Approximate values: calculated results with some random noise added.

In approximate HSE, the change in the band offsets of Si₀.₅Ge₀.₅ relative to Si associated with C in place of Ge or Si at the interface of Si0.5Ge0.5 on Si(001) (1.69×10¹⁴ per cm²) (remark: the alloy is an ordered stand-in) is about 0.03 eV.
For Pb replacing Ge or Si at the interface between Si₀.₇₅Ge₀.₂₅ and the Si(001) substrate (1.69·10¹⁴ at./cm²) (remark: the alloy is an ordered stand-in), the change in the band offsets of Si₀.₇₅Ge₀.₂₅ relative to Si expected from approximate r²SCAN is about 0.01 eV.
Applied to a substitutional B impurity (Al or In site) at the In₀.₅Al₀.₅As/InP(001) interface (1.43·10¹⁴ at./cm²), approximate r²SCAN gives the change in the band offsets of In₀.₅Al₀.₅As relative to InP as about 0.00 eV.
The table lists the approximate HSE change in the band offsets of AlN relative to GaN for a substitutional Mn impurity (Al or Ga site) at the AlN/GaN(0001) interface (2.85·10¹⁴ at./cm²) (remark: a nearly equal site gives another shift) as about -0.25 eV.
For reference, the approximate r²SCAN change in the band offsets of Al₀.₂₅Ga₀.₇₅As relative to GaAs for the Sb-on-As substitutional defect at the interface of Al₀.₂₅Ga₀.₇₅As on (001)-oriented GaAs (0.78·10¹⁴ at./cm²) is 0.01 eV.
Using approximate r²SCAN, we find that the change in the band offsets of In₀.₅Al₀.₅P relative to In₀.₅Ga₀.₅P for the As-on-P substitutional defect at the interface of In₀.₅Al₀.₅P on (001)-oriented In₀.₅Ga₀.₅P (0.78·10¹⁴ at./cm²) is -0.01 eV.
The change in the band offsets of AlAs relative to GaAs obtained with approximate r²SCAN for the P-on-As substitutional defect at the interface of AlAs on (001)-oriented GaAs (0.78·10¹⁴ at./cm²) is 0.00 eV.
Note on Fe in place of Al, Ga or In at the interface of In0.5Al0.5P on In0.5Ga0.5P(001) (1.55×10¹⁴ per cm²): change in the band offsets of In₀.₅Al₀.₅P relative to In₀.₅Ga₀.₅P with approximate r²SCAN is about 0.0 eV.
This section concerns the As-on-N substitutional defect at the interface of AlN on (0001)-oriented GaN (0.71·10¹⁴ at./cm²), whose change in the band offsets of AlN relative to GaN in approximate r²SCAN is -0.04 eV.
Entry for a substitutional Fe impurity (Ga or In site) at the In₀.₂₅Ga₀.₇₅N/GaN(0001) interface (2.85·10¹⁴ at./cm²) (remark: a nearly equal site gives another shift): approximate r²SCAN change in the band offsets of In₀.₂₅Ga₀.₇₅N relative to GaN = 0.0 eV.
If approximate r²SCAN is used for Bi in place of As or P at the interface of In0.5Ga0.5P on GaAs(001) (1.56×10¹⁴ per cm²), the resulting change in the band offsets of In₀.₅Ga₀.₅P relative to GaAs is 0.0 eV.
Property: change in the band offsets of Al₀.₂₅Ga₀.₇₅N relative to GaN; system: a substitutional Mn impurity (Al or Ga site) at the Al₀.₂₅Ga₀.₇₅N/GaN(0001) interface (2.85·10¹⁴ at./cm²); approximate r²SCAN value: 0.1 eV.
In the approximate r²SCAN description of the Bi-on-As substitutional defect at the interface of AlAs on (001)-oriented GaAs (0.78·10¹⁴ at./cm²), the change in the band offsets of AlAs relative to GaAs is -0.01 eV.
